Rough figures, taken from calculations and perturbed at random.

We consider vacancy-assisted diffusion of substitutional F on O sites in zircon-type hafnium silicate (charge state +1), for which the approximate r2SCAN meta-GGA highest saddle-point energy for solute jumps is about 3.9 eV.
For N migration by the vacancy mechanism in SiC (P63mc, 4H, on Si's site, paired with a vacancy of Si, charge -2, unpaired electrons: 1), the highest saddle-point energy for solute jumps at the approximate r2SCAN meta-GGA level of theory is 3.99 eV.
Based on approximate HSE06 hybrid DFT, the highest saddle-point energy for solute jumps for vacancy-assisted diffusion of substitutional Cd on Be sites in wurtzite beryllium oxide (charge state -2) is estimated at 0.9 eV.
Note on vacancy-assisted diffusion of substitutional Ru on Ni sites in orthorhombic nickel monosilicide: highest saddle-point energy for solute jumps with approximate r2SCAN meta-GGA is about 3.11 eV.
We report the approximate HSE06 hybrid DFT highest saddle-point energy for solute jumps for vacancy-assisted diffusion of substitutional N on S sites in zinc blende ZnS (charge state +1) as about 2.13 eV.
